compound; symmetry; system; method; remark; result
DyOF (dysprosium oxide fluoride); P4/nmm; -; ML-r2SCAN; without LO-TO splitting; highest Γ-point phonon frequency 543 cm⁻¹
crystalline Ag₃Mo electrode on a-HfO₂, with 7 O/nm² at the interface; -; -; ML-r2SCAN; a learned potential made the glass; unrelaxed work of separation 2.84 J m-2
Rh₅Ir₂Pt; I4/mmm; -; ML-r2SCAN; -; bare plasma frequency ωpl 8.10 eV
La4RuSn; Pmn21; -; ML-r2SCAN; -; estimated band gap 0.00 eV
amorphous Sn42Al25Ni19Sc14 oxide; -; -; ML-r²SCAN+rVV10; a learned potential made the glass; mass density (ρ) 5.38 g/cm3
CdGeAs₂ (cadmium germanium diarsenide); I4̄2d; -; ML-r²SCAN, quasi-harmonic to first order; -; r²SCAN orientation-averaged coefficient of linear thermal expansion at 300 K 6.5 ×10⁻⁶ K⁻¹
amorphous Ge13Si26Sb61; -; -; ML-r²SCAN+D3; a learned potential made the glass; formation energy 0.00 eV per atom
K2ZrBr4F2; C2/m; -; ML-r²SCAN+rVV10; -; valence-band hole effective mass 1.38 m0
ZrP (zirconium monophosphide); P6₃/mmc; -; ML-r2SCAN; -; bulk resistivity at room temperature 30.1 μΩ cm
K₂Rb₄Ti₃Se₃O₁₈; P2₁2₁2₁; -; ML-r2SCAN; -; me* 3.1 m0
Sr₂MnAs₂; Cmc2₁; -; ML-r²SCAN and PBEsol+U; -; electronic contribution to the dielectric constant 8.9
Sn (elemental tin); I4₁/amd; isolated Zn solute atom; ML-r2SCAN; -; solution energy E_sol (elemental solute reference) 0.35 eV
NaZn₂AlO₄; Pmn2₁; -; ML-HSE06; -; static dielectric constant κ 7.0
a-P₀.₃₅Se₀.₆₅; -; -; ML-r²SCAN+rVV10; a learned potential made the glass; Young's modulus E 14.5 GPa
BaZn₂O₃; Immm; Cl substituting for O (ClO), in the growth that favours it most; ML-r²SCAN with HSE06 band edges; further charges may be stable; formation energy ΔEf with the Fermi level at the center of the bandgap 1.79 eV
BaIn₂(0001) surface; P6₃/mmc; -; ML-r²SCAN+rVV10; -; E_surf 0.74 J m-2
GaAlAs₂; I4̄2d; As self-interstitial (Asᵢ); ML-r²SCAN with HSE06 band edges; further charges may be stable; trap level Et − Ev (+/0) 0.78 eV
Sc₀.₈₆Au₀.₀₉P₀.₀₅ amorphous alloy; -; -; ML-r2SCAN; a learned potential made the glass; mass density (ρ) 4.22 g/cm3
ScRhP₂(111) surface; Cmcm; -; ML-r2SCAN; -; vacuum work function 4.40 eV
AlGa₃As₃P; P1; interstitial Ga diffusion, ion charge: 3, path: the easiest; ML-r²SCAN+rVV10 on a learned potential's paths; -; migration energy ΔEm 0.74 eV
Fm-3m Al(111) on P42/mnm GeO2(100); -; -; ML-r²SCAN+rVV10; this method failed a lab check; W_sep 2.16 J m-2
Fe₀.₅₇Ti₀.₀₉B₀.₃₄ amorphous alloy; -; -; ML-r2SCAN; a learned potential made the glass; formation energy -0.10 eV per atom
orthorhombic nickel germanide (101) covered by monoclinic calcium orthovanadate (100); -; -; ML-r²SCAN+rVV10; this method failed a lab check; W_sep 1.04 J m-2
Ba₅P₃H(0001) surface; P6₃/mcm; -; ML-r²SCAN+rVV10; -; VBM depth below vacuum 2.39 eV